Output of a DFT surrogate for real and hypothetical materials (not first-principles results)

1. amorphous 68.4SiO2–31.6Ta2O5 (mol%): ML-HSE06 (remark: a learned potential made the glass) predicted Eg including tail states 5.10 eV
2. amorphous Ga12Sb8Te56Se24: ML-HSE06 (remark: a learned potential made the glass) predicted band gap Eg excluding band-tail states 1.31 eV
3. amorphous Sr46Si39Mg15 oxynitride with 40% N: ML-HSE06 (remark: a learned potential made the glass) predicted Eg including tail states 3.23 eV
4. amorphous As27Te73: ML-r2SCAN+D3 (remark: a learned potential made the glass) predicted band gap Eg excluding band-tail states 0.91 eV
5. amorphous 40.7TiO2–39.5SrO–13Sc2O3–6.8SiO2 (mol%): ML-r2SCAN (remark: a learned potential made the glass) predicted Eg including tail states 3.53 eV
6. amorphous 56.2Ta2O5–43.8SrO (mol%): ML-HSE06 (remark: a learned potential made the glass) predicted Eg including tail states 4.78 eV
7. amorphous Ge15Ga2Si2Se81: ML-r2SCAN+D3 (remark: a learned potential made the glass) predicted band gap Eg excluding band-tail states 1.71 eV
8. amorphous Si0.68Mg0.32O1.395N0.19: ML-HSE06 (remark: a learned potential made the glass) predicted Eg including tail states 4.72 eV
9. amorphous Si75Al16Sc9 oxynitride with 33% N: ML-r2SCAN (remark: a learned potential made the glass) predicted Eg including tail states 3.19 eV
10. amorphous As46Ga10S30Se14: ML-HSE06 (remark: a learned potential made the glass) predicted band gap Eg excluding band-tail states 2.06 eV
11. amorphous V25As9Si5Se61: ML-r2SCAN+D3 (remark: a learned potential made the glass) predicted band gap Eg excluding band-tail states 1.54 eV
12. amorphous Si0.6Y0.35Ta0.05O1.212N0.426: ML-r2SCAN (remark: a learned potential made the glass) predicted Eg including tail states 3.43 eV
13. amorphous 93Ga2O3–7Ta2O5 (mol%): ML-HSE06 (remark: a learned potential made the glass) predicted Eg including tail states 4.22 eV
14. amorphous Ge50Si9As9Te32: ML-HSE06 (remark: a learned potential made the glass) predicted band gap Eg excluding band-tail states 1.37 eV
15. amorphous As17Si10S73: ML-HSE06 (remark: a learned potential made the glass) predicted band gap Eg excluding band-tail states 3.08 eV
16. amorphous 32.5La2O3–35.8CaO–31.8SiO2 (mol%): ML-HSE06 (remark: a learned potential made the glass) predicted Eg including tail states 5.12 eV